Estimates for ideal, clean interfaces

With ML-predicted r2SCAN+rVV10, we obtain for I4/mcm CoSn2(100) on Fm-3m ZrN(100) a work of separation of 1.53 J m-2.